ML estimates for possibly hypothetical materials (not simulated directly).

ML-r2SCAN+U+rVV10 run on trigonal TlBiMnBr6 in No. 163 finished: energy separation to the next valence band of the same spin = 0.07 eV
ML-r²SCAN run on monoclinic Y3AsO3 in No. 12 finished: polaron binding energy for holes = 86 meV